Estimated by a model fitted to DFT

crystal, symmetry, system, theory, remark, result
quartz (SiO2), P3221, Zr_Si-C_i pair, ML-predicted HSE06, -, pair binding energy (Zr_Si(0) + C_i(0) → Zr_Si–C_i(0)) 0.72 eV
monoclinic HfO2, P21/c, Cd_Hf-S_O pair, surrogate HSE06, -, energy gain upon Cd_Hf(0) + S_O(+6) → Cd_Hf–S_O(+6) 2.67 eV
Ge, Fd-3m, "Si interstitial [+1], diamond-cubic", ML-predicted r2SCAN, -, rate-limiting migration barrier 0.74 eV
hexagonal La2O3, -, carbon on the oxygen site paired with iron on the lanthanum site, ML-HSE06, shallow levels aren't counted, ε(+1/0) − E_V 3.45 eV
rhombohedral perovskite LaAlO3, -, Mn on La's site next to Sn on La's site, ML-predicted HSE06, -, binding energy associated with Mn_La(-1) + Sn_La(+1) → Mn_La–Sn_La(0) 0.3 eV
"SiGe, ordered as zinc blende (the real alloy is random)", -, antimony on the silicon site paired with an iron interstitial, estimated HSE06, -, binding energy of the +1 complex 0.05 eV
cubic BAs, -, nearest-neighbour pair of substitutional Si on the As site and one Fe atom in an interstitial position, estimated HSE06, shallow levels aren't counted, transition level below conduction band (0/-1) 0.24 eV
ZnSe, F-43m, "interstitial Co diffusion, zinc-blende, charge 0", ML-r2SCAN, -, migration energy 0.27 eV
fluorite CeO2, -, complex of aluminum in place of one cerium atom and beryllium on the cerium site, ML-estimated HSE06, -, binding energy (positive if they attract) (Al_Ce(+1) + Be_Ce(+1) → Al_Ce–Be_Ce(+2)) 1.1 eV
CdTe, F-43m, "migration of interstitial manganese, zinc-blende, charge +1", ML-HSE06, -, long-range migration barrier 0.46 eV
silicon, -, nearest-neighbour configuration of an extra F atom between lattice sites and interstitial Cu, ML-predicted HSE06, -, "complex binding energy, Cu_i(+1) + F_i(-1) → Cu_i–F_i(0) 0.86 eV"
monoclinic ZrO2, P21/c, In_Zr-H_i complex, ML-predicted HSE06, -, association energy for In_Zr(0) + H_i(+1) → In_Zr–H_i(+1) 0.25 eV
HfSiO4, I41/amd, complex of Br in place of one O atom and a Ge atom occupying a Hf site, estimated HSE06, shallow levels aren't counted, transition level above valence band (+1/-1) 4.5 eV
GaN, P63mc, "0 state of the interstitial Ti atom, wurtzite", ML-estimated HSE06, -, migration energy 1.85 eV
zinc-blende GaAs, -, 1NN complex of a single As vacancy with Se at a site normally held by As, ML-predicted HSE06, -, binding energy for all-neutral constituents 1.3 eV
C, Fd-3m, nearest-neighbour configuration of the C_i defect and interstitial Co, ML-HSE06, -, binding energy of the complex formed via C_i(-1) + Co_i(0) → C_i–Co_i(-1) 4.51 eV